Estimates from a network trained on simulations for real and hypothetical materials:

Within ML-r2SCAN, Co4In3Mg [Pccn] is found to have an interband ε_2 at 5 eV of 10.2. Within ML-r2SCAN shifted to the HSE06 gap, Tl2U3O14Te2 [P-1] is found to have a coefficient of direct absorption for 589 nm light of 0.0 per μm. Within ML-r2SCAN+U, ZnRu2As2O10H2 [P2_1/c] is found to have a MFA critical temperature T_c of 93 K. Rh3InLi4O8 [R-3m] was studied in ML-r2SCAN shifted to the HSE06 gap, where its optical anisotropy Δn in the long-wavelength limit equals 0.220. Al10Fe2Sc [R3] was studied in ML-r2SCAN, where its DOS spin polarization at E_F equals -6 %. Pu3Ir2RuO12 [P2/m] was studied in ML-r2SCAN, where its reflectivity for light of wavelength 633 nm equals 24.2 %. Within ML-r2SCAN+rVV10, AgYMgTe2Se [Cmcm] is found to have a F_vib including zero-point energy at 1000 K of -487 meV per atom. SmNdLi2O4 [P31m] was studied in ML-r2SCAN+rVV10, where its SOC-corrected formation energy equals -3.04 eV/atom.